Rh<sub>15</sub>Pt<sub>9</sub>Sn<sub>4</sub> [C2/m] was studied in ML-DFT (r2SCAN), where its mean acoustic wave velocity equals 2.82 km s⁻¹.
Al<sub>6</sub>Ni<sub>6</sub>Ir<sub>2</sub>RhW<sub>2</sub> [R-3m] was studied in ML-r2SCAN+rVV10, where its mean acoustic wave velocity equals 3.03 km s⁻¹.
Au<sub>3</sub>SeGa<sub>4</sub> [R3] was studied in ML-DFT (r2SCAN), where its mean acoustic wave velocity equals 1.70 km s⁻¹.
Within ML-DFT (r2SCAN), Cd<sub>2</sub>OTe [Amm2] is found to have a mean acoustic wave velocity of 1.61 km s⁻¹.
Within ML-DFT (r2SCAN), InSi4P4 [P1] is found to have a mean acoustic wave velocity of 3.72 km s⁻¹.
Within ML-DFT (r2SCAN), HfRu<sub>6</sub>P<sub>4</sub> [P-6m2] is found to have a mean acoustic wave velocity of 3.71 km s⁻¹.
gadox (Gd<sub>2</sub>O<sub>2</sub>S) [P6<sub>3</sub>/mmc] was studied in ML-DFT (r2SCAN), where its mean acoustic wave velocity equals 3.29 km s⁻¹.
Within ML-DFT (r2SCAN), Mg6MnTi [I4/mmm] is found to have a mean acoustic wave velocity of 3.75 km s⁻¹.
Sc<sub>8</sub>BiTe<sub>6</sub>P<sub>2</sub> [P2/m] was studied in ML-r2SCAN+rVV10, where its mean acoustic wave velocity equals 3.07 km s⁻¹.
Ca<sub>12</sub>Ge<sub>6</sub>In [Im-3] was studied in ML-DFT (r2SCAN), where its mean acoustic wave velocity equals 2.91 km s⁻¹.
ZrInBi [Pmmm] was studied in ML-DFT (r2SCAN), where its mean acoustic wave velocity equals 2.24 km s⁻¹.
Al8Co2Nd [Pbam] was studied in ML-DFT (r2SCAN), where its mean acoustic wave velocity equals 4.59 km s⁻¹.
SrGeAs<sub>2</sub> [I-42d] was studied in ML-r2SCAN+rVV10, where its mean acoustic wave velocity equals 2.00 km s⁻¹.
Within ML-DFT (r2SCAN), Rh<sub>4</sub>Zn<sub>3</sub>Ga [I4/mmm] is found to have a mean acoustic wave velocity of 3.28 km s⁻¹.
SrCo<sub>2</sub>As<sub>2</sub> [I4/mmm] was studied in ML-DFT (r2SCAN), where its mean acoustic wave velocity equals 2.84 km s⁻¹.
Within ML-DFT (r2SCAN), Fe<sub>3</sub>BP<sub>4</sub>O<sub>14</sub>F<sub>4</sub> [Amm2] is found to have a mean acoustic wave velocity of 4.07 km s⁻¹.
SrYPt6Au4 [Pmmm] was studied in ML-DFT (r2SCAN), where its mean acoustic wave velocity equals 2.10 km s⁻¹.
Fe24BP11 [P-62m] was studied in ML-DFT (r2SCAN), where its mean acoustic wave velocity equals 4.03 km s⁻¹.
Within ML-DFT (r2SCAN), Y3Zr2In5Pd2Au3 [Fmm2] is found to have a mean acoustic wave velocity of 2.48 km s⁻¹.
Within ML-DFT (r2SCAN), TmPdIn [P-62m] is found to have a mean acoustic wave velocity of 1.98 km s⁻¹.
Within ML-DFT (r2SCAN), Zr<sub>4</sub>Sb<sub>2</sub>AsTe [P2/m] is found to have a mean acoustic wave velocity of 2.98 km s⁻¹.
FePtSc [P4/nmm] was studied in ML-DFT (r2SCAN), where its mean acoustic wave velocity equals 2.36 km s⁻¹.
Within ML-DFT (r2SCAN), ZrCo<sub>4</sub>Al<sub>3</sub> [I4/mmm] is found to have a mean acoustic wave velocity of 4.41 km s⁻¹.
Within ML-DFT (r2SCAN), ErSiSn [P-62c] is found to have a mean acoustic wave velocity of 2.67 km s⁻¹.